A machine-learned model estimated all of the following values to approximate the stated functional; they are not calculations or measurements. Some random noise has been added.

Entry for the Au(001)/rutile-type ZnF2(110) interface after the addition of C at a dose of 3.9e14 cm^-2 (remark: not checked against measurements): ML-predicted r2SCAN work of separation after relaxation = 0.30 J/m2.
For the nearest-neighbour configuration of Cd on the Al sublattice and the Ti-on-Al substitution in LaAlO3 (remark: all defects neutral), the defect-defect binding energy at the ML-predicted HSE06 level of theory is about 4.6 eV.
For the segregation energy per dopant atom of one As atom in place of a host Ge atom at the junction of Bi (arsenic type) and Ge(111) (remark: an idealized interface), ML-predicted r2SCAN yields -0.9 eV.
Evaluating the defect binding energy (pair and separate parts all uncharged, positive means bound) for the first-neighbour pair formed by Sn substituting for Ga and the Ti interstitial in zinc-blende GaAs with ML-predicted HSE06 gives about 0.5 eV.
The ML-predicted HSE06 prediction for the neutral complex binding energy of WSe2 (P63/mmc) containing the Nb_i defect and interstitial Mo as nearest neighbours is 1.96 eV.
